Predictions of a model fitted to DFT for real and hypothetical materials (not calculations):

ML-r2SCAN with HSE06 band edges gives Pd₃P on an AlGaSb₂(110) substrate (remark: this method failed a lab check) an n-type barrier height of 0.48 eV.

ML-r2SCAN with HSE06 band edges gives Ni2Ga3 on c-BN(110) (remark: this method failed a lab check) an n-type barrier height of 2.56 eV.

ML-r2SCAN with HSE06 band edges predicts that Ru₂Si on a 4H-SiC(0001) substrate (remark: this method failed a lab check) has an n-type barrier height of 1.35 eV.

ML-r2SCAN with HSE06 band edges gives Sc5Sn3 on c-BN(001) (remark: this method failed a lab check) an n-type barrier height of 3.10 eV.

ML-r2SCAN with HSE06 band edges gives Ni₂Ge on a Si(001) substrate (remark: this method failed a lab check) an n-type barrier height of 0.53 eV.

ML-r2SCAN with HSE06 band edges gives VPt₃ on an InGaAs₂(001) substrate (remark: this method failed a lab check) an n-type barrier height of 0.03 eV.

ML-r2SCAN with HSE06 band edges predicts that PdCu₃ on a c-BN(110) substrate (remark: this method failed a lab check) has an n-type barrier height of 2.80 eV.

ML-r2SCAN with HSE06 band edges gives YB₂ on a F-terminated diamond(001) substrate (remark: this method failed a lab check) an n-type barrier height of 0.78 eV.

ML-r2SCAN with HSE06 band edges predicts that Sc on GaN(10-10) (remark: this method failed a lab check) has an n-type barrier height of 0.65 eV.

ML-r2SCAN with HSE06 band edges gives NbZn3 on 6H-SiC(000-1) (remark: this method failed a lab check) an n-type barrier height of 1.62 eV.

ML-r2SCAN with HSE06 band edges gives VIr₃ on a Si(001) substrate, with B segregated at the interface (remark: this method failed a lab check) an n-type barrier height of 0.69 eV.

ML-r2SCAN with HSE06 band edges predicts that Pd₅In₃ on an AlGaSb₂(001) substrate (remark: this method failed a lab check) has an n-type barrier height of 0.45 eV.

ML-r2SCAN with HSE06 band edges gives TaPd₂ on a GaSb(001) substrate (remark: this method failed a lab check) an n-type barrier height of 0.41 eV.

ML-r2SCAN with HSE06 band edges gives Ta on a c-BN(001) substrate (remark: this method failed a lab check) an n-type barrier height of 3.00 eV.

ML-r2SCAN with HSE06 band edges gives TiSb2 on Si(001), with segregated F (remark: this method failed a lab check) an n-type barrier height of 0.42 eV.

ML-r2SCAN with HSE06 band edges gives MgRh on SiGe(001) (remark: this method failed a lab check) an n-type barrier height of 0.70 eV.

ML-r2SCAN with HSE06 band edges predicts that Ag₃Sn on a diamond(001) substrate (remark: this method failed a lab check) has an n-type barrier height of 4.40 eV.

ML-r2SCAN with HSE06 band edges gives PtGa₂ on a ZnO(0001) substrate (remark: this method failed a lab check) an n-type barrier height of -0.07 eV.

ML-r2SCAN with HSE06 band edges gives Al on a diamond(111) substrate (remark: this method failed a lab check) an n-type barrier height of 4.41 eV.

ML-r2SCAN with HSE06 band edges predicts that CuSe2 on Ga2AsSb(110) (remark: this method failed a lab check) has an n-type barrier height of 0.19 eV.

ML-r2SCAN with HSE06 band edges predicts that Y₂Au on a c-BN(001) substrate (remark: this method failed a lab check) has an n-type barrier height of 3.44 eV.

ML-r2SCAN with HSE06 band edges gives TaNi₂ on a ZnSe(001) substrate (remark: this method failed a lab check) an n-type barrier height of 1.35 eV.

ML-r2SCAN with HSE06 band edges predicts that ZrGe on a CdZnTe₂(110) substrate (remark: this method failed a lab check) has an n-type barrier height of 0.51 eV.

ML-r2SCAN with HSE06 band edges gives TaSi₂ on a 4H-SiC(0001) substrate (remark: this method failed a lab check) an n-type barrier height of 1.53 eV.

ML-r2SCAN with HSE06 band edges gives LaGa₂ on a Si(111) substrate, with Be segregated at the interface (remark: this method failed a lab check) an n-type barrier height of 0.41 eV.

ML-r2SCAN with HSE06 band edges gives PtGa₂ on a ZnO(0001̄) substrate (remark: this method failed a lab check) an n-type barrier height of 0.18 eV.

ML-r2SCAN with HSE06 band edges predicts that Ca₃Au on a Ge(111) substrate (remark: this method failed a lab check) has an n-type barrier height of 0.44 eV.

ML-r2SCAN with HSE06 band edges gives YRh on a GaN(101̄0) substrate (remark: this method failed a lab check) an n-type barrier height of 0.81 eV.

ML-r2SCAN with HSE06 band edges gives Mo2N on Si(001) (remark: this method failed a lab check) an n-type barrier height of 0.56 eV.

ML-r2SCAN with HSE06 band edges predicts that Fe₃Ga on an O-terminated diamond(001) substrate (remark: this method failed a lab check) has an n-type barrier height of 3.22 eV.

ML-r2SCAN with HSE06 band edges gives Ta₅Si₃ on a c-BN(001) substrate (remark: this method failed a lab check) an n-type barrier height of 3.10 eV.

ML-r2SCAN with HSE06 band edges predicts that CoSi2 on ZnO(10-10) (remark: this method failed a lab check) has an n-type barrier height of -0.15 eV.